Compound; Symmetry; Functional; Interband ε2 (0.5 eV)
Mg3AuIn; Pm-3m, cubic; ML-r2SCAN meta-GGA; 104